Machine-learning estimates, not calculations

Crystal, System, Theory, Result
4H-SiC, Ge_Si-Sb_C pair, surrogate HSE06, E_B (neutral) -0.14 eV
silicon, interstitial C next to interstitial Na, surrogate HSE06, binding energy of the pair in charge state -1 1.12 eV
zinc-blende GaAs, nearest-neighbour pair of Ti on the Ga sublattice and Cr at an interstitial site, estimated HSE06, binding energy associated with Ti_Ga(+1) + Cr_i(+1) → Ti_Ga–Cr_i(+2) -0.06 eV
wurtzite AlN, La_Al-Al_i complex, ML-estimated HSE06, binding energy (Fermi level at the conduction band's bottom) 0.85 eV